Estimated by a model fitted to DFT

At the ML-predicted r2SCAN+rVV10 level, a film of orthorhombic ZrGe2(010) on cubic Cu3TaS4(100) (remark: this method failed a lab check: work of separation) shows an ideal work of separation (W_sep) of 1.4 J/m2. At the ML-predicted r2SCAN+rVV10 level, R-3m GaGeTe(0001) on Pnma LaCrO3(110) shows an ideal work of separation (W_sep) of 0.4 J/m2. According to ML-predicted r2SCAN+rVV10, a film of cubic Ca(110) on tetragonal Ti4O5(101) has an ideal work of separation (W_sep) of 2 J/m2. At the ML-predicted r2SCAN+rVV10 level, P63/mmc MoS2(0001) on R-3m KNdTe2(0001) shows an ideal work of separation (W_sep) of 0.3 J/m2. According to ML-predicted r2SCAN+rVV10, F-43m BeTe(111)B on P63mc PbI2(0001) [4H polytype] has an ideal work of separation (W_sep) of 0.1 J/m2. At the ML-predicted r2SCAN+rVV10 level, P-3m1 HfTe2(0001) on P-62m Pd2Si(10-10) shows an ideal work of separation (W_sep) of 0.9 J/m2. According to ML-predicted r2SCAN+rVV10, C2/m NbAs2(001) on C2/m TaAs2(20-1) has an ideal work of separation (W_sep) of 2.4 J/m2. At the ML-predicted r2SCAN+rVV10 level, a film of fcc Co(111) on C15 LuIr2(111) shows an ideal work of separation (W_sep) of 3.8 J/m2. At the ML-predicted r2SCAN+rVV10 level, a film of tetragonal Zr5Te4(110) on cubic ScPd3(100) shows an ideal work of separation (W_sep) of 2 J/m2. According to ML-predicted r2SCAN+rVV10, P42/mnm MoO2(101) on P3121 AlPO4(0001) (remark: this method failed a lab check: work of separation) has an ideal work of separation (W_sep) of 1.7 J/m2. According to ML-predicted r2SCAN+rVV10, Ag(111) on SnO2(101) (rutile structure) (remark: this method failed a lab check: a work of adhesion's change between two substrates) has a separation work of 1.3 J/m2. According to ML-predicted r2SCAN+rVV10, P63/mmc Lu(10-10) on Pnma Cr3C2(001) has an ideal work of separation (W_sep) of 4.1 J/m2. According to ML-predicted r2SCAN+rVV10, a film of fcc Al(110) on cubic YB12(110) has an ideal work of separation (W_sep) of 2.4 J/m2. According to ML-predicted r2SCAN+rVV10, I4/mmm Y2BiO2(101) on P63/mmc Al5C3N(0001) (remark: this method failed a lab check: work of separation) has an ideal work of separation (W_sep) of 1 J/m2. At the ML-predicted r2SCAN+rVV10 level, a film of orthorhombic Nb3B4(001) on SiC(110) (F-43m) (remark: this method failed a lab check: work of separation) shows an ideal work of separation (W_sep) of 4.3 J/m2. According to ML-predicted r2SCAN+rVV10, a film of rhombohedral NiS(11-20) on AlB2-type YSi2(10-10) has an ideal work of separation (W_sep) of 1.9 J/m2.